| Compound | Space group | Case | Functional | Remark | Result |
|---|---|---|---|---|---|
| trigonal Cl3PZn3 | P-3m1, no. 164 | - | ML-r²SCAN+rVV10 | - | mh* 1.44 mₑ |
| film of hexagonal Zr(10-10) on hexagonal Ru(10-11) | - | - | ML-r²SCAN+rVV10 | this method failed a lab check | separation work 5.28 J/m2 |
| bcc chromium | - | isolated Cu impurity | ML-r2SCAN | - | enthalpy of dissolution of the solute from its elemental form 0.90 eV |
| Bi(0001) in contact with N-terminated ε-Fe2N-structured Ta2N(0001) | - | - | ML-r²SCAN+rVV10 | this method failed a lab check | ideal work of separation (W_sep) 0.50 J/m2 |
| HfTi2In2Ga4Ir3 | Cm | (010) surface | ML-r2SCAN | - | workfunction 4.33 eV |
| MgPd2Sb | Fm-3m | - | ML-PBEsol with spin–orbit coupling | - | intrinsic resistivity at 300 K 28.3 μΩ cm |
| non-crystalline W-B (32 at.% B, balance W) | - | - | ML-r2SCAN | a learned potential made the glass | per-atom formation energy 0.08 eV/atom |
| monolayer WSi2N4 on RhTe2 | - | - | ML-r²SCAN+rVV10 | - | unrelaxed work of separation W_sep 0.29 J/m2 |